A fitted model's guesses for possibly hypothetical materials.

When Si15 Ti1 Zr48 (P4/n) is calculated with ML-r²SCAN, the unscreened plasma energy of free electrons is 2.32 eV.
When Ga2 In3 Sr2 (Cmcm) is calculated with ML-r²SCAN, the unscreened plasma energy of free electrons is 3.58 eV.